Estimated by a model fitted to DFT

The (La_Al + Sb_Al) complex in α-alumina was studied in ML-predicted hybrid DFT (HSE06), where its pairing energy (energy cost of separating the pair) for La_Al× + Sb_Al•• → (La_Al-Sb_Al)•• equals 0.35 eV.
Within ML-predicted DFT (r2SCAN), vacancy-mediated Cd diffusion on the Si sublattice in 4H-silicon carbide (q = +2) is found to have a migration barrier of 4.07 eV.
The (Hf_Al + Sr_Al) complex in aluminum arsenide (AlAs) was studied in ML-estimated hybrid DFT (HSE06), where its pairing energy (energy cost of separating the pair) for Hf_Al• + Sr_Al′ → (Hf_Al-Sr_Al)× equals 0.42 eV.
The (As_Zr + Oᵢ) complex in zircon-type ZrSiO₄ was studied in estimated hybrid DFT (HSE06), where its pairing energy (energy cost of separating the pair) for As_Zr′ + Oᵢ′′ → (As_Zr-Oᵢ)′′′ equals -0.05 eV.
Within ML-hybrid DFT (HSE06), Sr on Hf's site next to interstitial Li in HfO2 (space group Pca21) (remark: shallow levels aren't counted) is found to have a (+2/+1) charge transition level above the VBM of 0.56 eV.
Within ML-predicted hybrid DFT (HSE06), the (Sb_Ge + Naᵢ) complex in alpha-quartz germanium dioxide (space group #152) is found to have a pairing energy (energy cost of separating the pair) for neutral pair from neutral constituents of 2.73 eV.
Within estimated hybrid DFT (HSE06), the (In_Zr + Nᵢ) complex in ordered Hf₀.₅Zr₀.₅O₂ (space group #7) (ordered arrangement of the alloy atoms) (remark: shallow levels aren't counted) is found to have a (-2/-4) charge transition level above the VBM of 5.54 eV.
Ga on Cd's site next to N on Te's site in zinc-blende CdTe (space group F-43m) was studied in estimated hybrid DFT (HSE06), where its pairing energy (energy cost of separating the pair) for Fermi energy at mid-gap equals 0.36 eV.